1. InP/Al<sub>0.625</sub>Ga<sub>0.375</sub>As<sub>0.25</sub>Sb<sub>0.75</sub> interface grown on Zn<sub>0.5625</sub>Cd<sub>0.4375</sub>Se(001): ML-HSE06+SOC (remark: this method failed a lab check) electron barrier from the first layer into the second 0.62 eV
2. GaAsP (P content 43.75%)/Ge interface grown on GaAs(110): ML-HSE06+SOC (remark: this method failed a lab check) electron barrier from the first layer into the second -0.17 eV